Rough figures, taken from calculations and perturbed at random

approximate HSE06 predicts that N substituting for O and the N-on-O substitution side by side in monoclinic ZrO2 (P21/c) has a transition level above valence band (+4/+3) of 1.32 eV.